| compound | functional | remark | result |
|---|---|---|---|
| PbZrO3/PbSnO3 heterojunction grown on PbTiO3(001) | an ML model of a dielectric-dependent hybrid with spin–orbit coupling | this method failed a lab check | valence band step from PbSnO3 to PbZrO3 0.39 eV |
| YAlxIn1−xO3 (x = 0.25)/KTaO3 heterojunction grown on NdScO3(001) | an ML model of a dielectric-dependent hybrid with spin–orbit coupling | this method failed a lab check | valence band step from KTaO3 to YAl0.25In0.75O3 0.06 eV |
| PbSnO3/Sr0.5Pb0.5Hf0.75Ti0.25O3 heterojunction grown on PbTiO3(001) | an ML model of a dielectric-dependent hybrid with spin–orbit coupling | this method failed a lab check | valence band step from Sr0.5Pb0.5Hf0.75Ti0.25O3 to PbSnO3 -0.37 eV |
| β-AlGaO3/β-AlInxGa1−xO3 (x = 0.25) heterojunction grown on β-Al0.25Ga1.75O3(001) | an ML model of a dielectric-dependent hybrid with spin–orbit coupling | this method failed a lab check | valence band step from β-AlIn0.25Ga0.75O3 to β-AlGaO3 0.01 eV |
| BiAl0.25Sc0.75O3/Ba0.5Pb0.5TiO3 on AgTaO3(001) | an ML model of a dielectric-dependent hybrid with spin–orbit coupling | this method failed a lab check | valence band step from Ba0.5Pb0.5TiO3 to BiAl0.25Sc0.75O3 0.03 eV |
| β-Al0.75In0.5Ga0.75O3/β-(AlxGa1−x)2O3 (x = 0.25) heterojunction grown on β-Al0.25Ga1.75O3(001) | an ML model of a dielectric-dependent hybrid with spin–orbit coupling | this method failed a lab check | valence band step from β-Al0.5Ga1.5O3 to β-Al0.75In0.5Ga0.75O3 0.13 eV |
| SrSnO3/AgTaO3 heterojunction grown on PbZr0.5Hf0.5O3(001) | an ML model of a dielectric-dependent hybrid with spin–orbit coupling | this method failed a lab check | valence band step from AgTaO3 to SrSnO3 -1.03 eV |
| LaScO3/BaTiO3 heterojunction grown on SrTiO3(001) | an ML model of a dielectric-dependent hybrid with spin–orbit coupling | this method failed a lab check | valence band step from BaTiO3 to LaScO3 -0.20 eV |